Estimated by a model fitted to DFT

Cl on Se's site next to interstitial Cu in zinc-blende ZnSe (F-43m) was studied in surrogate HSE06, where its binding energy (positive if they attract) (between neutral defects) equals 0.96 eV.

The Sr–vacancy pair moving on the Si sublattice in SiC (silicon carbide) (F-43m) (3C, 2+ charge state) was studied in ML-r2SCAN, where its migration barrier equals 5.33 eV.

Within estimated HSE06, a Zr substitutional on Si next to an I substitutional on O in low quartz (silica) (remark: shallow levels aren't counted) is found to have a transition level above valence band (0/-1) of 6.99 eV.

Within ML-predicted HSE06, a Ta substitutional on B next to a Hf substitutional on B in h-boron nitride (remark: shallow levels aren't counted) is found to have a transition level above valence band (+2/+1) of 2.16 eV.

Within ML-estimated HSE06, Cu at an interstitial site next to a Ti substitutional on Mo in 2H-molybdenum disulfide is found to have a binding energy (positive if they attract) (between neutral defects) of 1.71 eV.

Within ML-estimated HSE06, a K substitutional on Ge next to a Hf substitutional on Ge in quartz-type germanium dioxide is found to have a binding energy (positive if they attract) (between neutral defects) of 0.91 eV.

Cr at an interstitial site next to a F substitutional on O in bixbyite indium oxide was studied in ML-estimated HSE06, where its binding energy (positive if they attract) (Fermi level at the host's own trapped hole's level) equals -1.07 eV.

Within ML-estimated HSE06, a Ga substitutional on Te next to a C substitutional on Te in ZnTe (zinc telluride) (F-43m) (remark: shallow levels aren't counted) is found to have a transition level above valence band (-1/-2) of 0.86 eV.

Within surrogate HSE06, a Sc substitutional on Ga next to a Ni substitutional on Ga in wurtzite gallium nitride (P6_3mc) is found to have a binding energy (positive if they attract) (between neutral defects) of 0.05 eV.

A Sr substitutional on Al next to a Si substitutional on Al in sapphire (alumina) was studied in ML-predicted HSE06 (remark: shallow levels aren't counted), where its transition level above valence band (+2/+1) equals 0.48 eV.

Within estimated HSE06, a substitutional Ge impurity next to a substitutional Ag impurity in cubic diamond (carbon) is found to have a binding energy (positive if they attract) (between neutral defects) of 1.26 eV.

A Cl substitutional on N next to a Be substitutional on Al in wurtzite aluminum nitride was studied in ML-HSE06 (remark: shallow levels aren't counted), where its transition level above valence band (+1/-1) equals 5.32 eV.

Within estimated HSE06, vanadium at an interstitial site next to a Ta substitutional on Sn in romarchite (tin monoxide) is found to have a binding energy (positive if they attract) (Ta_Sn(+1) + vanadium_i(+3) → Ta_Sn–vanadium_i(+4)) of -0.58 eV.

A Zr substitutional on Y next to a Zn substitutional on Y in bixbyite yttrium oxide was studied in ML-predicted HSE06 (remark: shallow levels aren't counted), where its transition level above valence band (-2/-3) equals 5.6 eV.

A Ti substitutional on Sn next to a Li substitutional on Sn in rutile tin dioxide (P4_2/mnm) was studied in estimated HSE06, where its binding energy (positive if they attract) (between neutral defects) equals 0.89 eV.

Sb migration by the interstitial mechanism in Y3Al5O12 (Ia-3d) (garnet, charge -1) was studied in surrogate HSE06, where its migration barrier equals 0.74 eV.